ML-r²SCAN gives orthorhombic Sc2PdLaAl4 [Amm2] a predicted band gap Eg of 0.00 eV.

ML-HSE06+SOC predicts that the GaSb0.9375As0.0625–In0.625Al0.375As0.3125P0.6875 heterointerface (substrate: InAs(001)) (remark: this method failed a lab check) has a band offset VBM(first layer) − VBM(second layer) of 0.79 eV.

ML-HSE06+SOC gives the Ga0.875In0.125As–ZnS0.6875Se0.0625Te0.25 heterointerface (substrate: ZnS0.5Se0.5(001)) (remark: this method failed a lab check) a band offset CBM(second layer) − CBM(first layer) of 0.29 eV.

ML-r²SCAN on a learned potential's paths gives Mg migration by the vacancy mechanism in Mg3Rh2F12 [P-421m] (charge: 2, path: the easiest) a migration energy barrier of 1.25 eV.

ML-r²SCAN+rVV10 predicts that monoclinic HfGeS4 [C2/m] has a static k value of 19.3.

ML-r²SCAN gives orthorhombic Zr16Al9Tc20Mo3 [Cmm2] a heat of formation of -0.49 eV per atom.

ML-r²SCAN+rVV10 predicts that a BaTe(100) (Fm-3m)/Na3OCl(100) (Pm-3m) junction (remark: this method failed a lab check) has a work of separation W_sep of 0.64 J/m2.

ML-r²SCAN with HSE06 band edges gives V on Ta's site in CsTaB2O6 [Pmn21] (remark: further charges may be stable) a transition level ε(+1/0) measured from the VBM of 1.35 eV.

ML-HSE06+SOC gives InAs0.9375Sb0.0625/In0.0625Al0.9375As0.3125Sb0.6875 on GaSb(001) (remark: this method failed a lab check) a band offset VBM(first layer) − VBM(second layer) of -0.04 eV.

ML-r²SCAN+rVV10 gives AlInS3 [C222] (remark: without LO-TO splitting) a highest optical phonon frequency at Γ of 487 1/cm.

ML-HSE06+D3 predicts that rhombohedral Li4RaP2 [R-3m] has a predicted band gap Eg of 1.40 eV.

ML-r²SCAN gives rhombohedral Be3InPS3(11-20) surface [R3m] a surface energy σ of 0.60 J/m2.

ML-r²SCAN+rVV10 predicts that Cu4TiTe4 [I-42m] (at 300 K) has an isotopically pure lattice thermal conductivity of 4.1 W/mK.

ML-r²SCAN gives triclinic CaZnAl3 [P-1] a Drude plasma energy ħΩ_p of 4.47 eV.

ML-r²SCAN+rVV10 predicts that Fm-3m Yb(110) on Pnma PtSi(011) (remark: this method failed a lab check) has a work of separation W_sep of 2.97 J/m2.

ML-r²SCAN predicts that cubic As2Zn11(110) surface [I-43m] has an E_ads(Cl) from r2SCAN of -1.12 eV.

an ML model of a dielectric-dependent hybrid+SOC gives the β-Ga1.75Al0.25O3–β-Lu2Se3 heterointerface (substrate: β-Al0.75In0.25GaO3(010)) (remark: this method failed a lab check) a band offset CBM(second layer) − CBM(first layer) of -0.07 eV.

an ML model of a dielectric-dependent hybrid+SOC gives the Y0.5La0.5GaO3–BiAlO3 heterointerface (substrate: SrTiO3(001)) (remark: this method failed a lab check) a band offset VBM(first layer) − VBM(second layer) of -0.80 eV.

ML-r²SCAN+rVV10 with HSE06 band edges predicts that YTaO4(010) (M′-fergusonite structure) covered by Rh(111) has an n-type Schottky barrier height of 1.51 eV.

ML-r²SCAN gives Li2Hf2CoSn2Pd [P21/c] (remark: without LO-TO splitting) a highest optical phonon frequency at Γ of 388 1/cm.

ML-HSE06+SOC predicts that the GaAs–Ge0.90625Si0.09375 heterointerface (substrate: GaAs(001)) (remark: this method failed a lab check) has a band offset CBM(second layer) − CBM(first layer) of 0.01 eV.

ML-r²SCAN gives the AuY/a-SiO2 interface (remark: a learned potential made the glass) a work of separation with slabs frozen at the interface geometry of 2.00 J/m2.

ML-r²SCAN+rVV10 predicts that amorphous hafnium scandium tellurium zirconium oxide (Sc/(Hf+Sc+Te+Zr) = 0.2, Te/(Hf+Sc+Te+Zr) = 0.08, Zr/(Hf+Sc+Te+Zr) = 0.05) (remark: a learned potential made the glass) has an energy of formation of -3.54 eV per atom.

ML-r²SCAN predicts that rhombohedral V6Ga7 [R-3m] has a Drude plasma energy ħΩ_p of 1.96 eV.

ML-r²SCAN+rVV10 gives the RhTe2/1L MoSSe (S side down) junction an unrelaxed interfacial cleavage energy of 0.32 J/m2.

ML-r²SCAN+rVV10 with HSE06 band edges gives ZnTiO3(0001) (ilmenite structure) covered by Nb(110) an n-type Schottky barrier height of 0.80 eV.

ML-r²SCAN+rVV10 gives rhombohedral RbMo3Re3Te6Se2 [R3] a heat of formation of -0.41 eV per atom.

ML-r²SCAN+rVV10 with HSE06 band edges gives TaN(10-10) (P-62m) on BiOCl(001) (P4/nmm) (remark: this method failed a lab check) an n-type Schottky barrier height of -0.34 eV.

ML-r²SCAN gives tellurium in hexagonal close-packed cobalt at 500 K a GB segregation free energy of -0.78 eV.

ML-HSE gives V on Sc's site in ScVO4 [I41/a] (remark: further charges may be stable) a transition level ε(0/-1) measured from the VBM of 3.27 eV.

ML-HSE predicts that Mn7Fe16O32 [P-1] has an electronic contribution to the dielectric constant of 5.44.

an ML model of the study of adsorption in HSE06 (starting from r²SCAN's structures) gives trigonal Pt2Ag(01-11) surface [P-3m1] a HSE06 adsorption energy of H of -0.73 eV.